According to ML-r2SCAN+rVV10, BiLaCa (No. 139) has an estimated band-gap energy (incl. SOC) of 0.00 eV. According to ML-r2SCAN+rVV10 shifted to the HSE06 gap, C20H16F2Ge (No. 9) has a birefringence at a wavelength of 589 nm of 0.174. At the ML-DFT-r2SCAN level, MoSi15F64 (P-43m) shows a Debye temperature (ΘD) of 245 K. According to ML-DFT-r2SCAN, ZnHf5Sb5As (No. 123) has an Im(ε) at 633 nm of 17.9. According to ML-r2SCAN shifted to the HSE06 gap, NpPbNa2F8 (No. 47) has a birefringence Δn at long wavelengths of 0.027. According to ML-DFT-r2SCAN, Ru4GaVAlHf5 (No. 123) has a shear wave velocity of 2.80 km s⁻¹. According to ML-r2SCAN + SOC, Ta4BH12IrC4 (C2/m) has a spin-orbit-induced spin splitting in the conduction band of 0.0 meV. At the ML-DFT-r2SCAN level, Ga4NbSc5 (No. 123) shows a Debye temperature (ΘD) of 344 K. According to ML-DFT-r2SCAN, GaAu3Hf (No. 221) has an Im(ε) at 633 nm of 15.5. At the ML-r2SCAN+rVV10 level, Ti5Sb2Se11O3 (No. 5) shows a 650 nm reflectance of 36.3 %. According to ML-r2SCAN+U, NpWO6 (P4/nmm) has a splitting between the top valence band and the next same-spin band of 0.000 eV. At the ML-DFT-r2SCAN level, In3GaAgPtY3 (No. 174) shows a volume-normalized absorption cross section of a small nanosphere in water (400–700 nm) of 15.6 μm²/μm³.